Estimates for ideal, clean interfaces

crystal & functional & remark & W$_{sep}$ [J m⁻²] \\
\hline
cubic Nb$_3$Sn(110)/cubic CaTe(100) & ML-predicted r²SCAN+rVV10 & this method failed a lab check: work of separation & 1.4 \\
rhombohedral RbDyO$_2$(10$\bar{1}$1)/orthorhombic Sr$_2$Sn(001) & ML-predicted r²SCAN+rVV10 & - & 0.9 \\
I4/mcm Zr2Ni(110) on Cmcm Zr3AlN(021) & ML-predicted r²SCAN+rVV10 & - & 3.5 \\
cubic CoGa(110)/tetragonal MnPd(001) & ML-predicted r²SCAN+rVV10 & - & 3.6 \\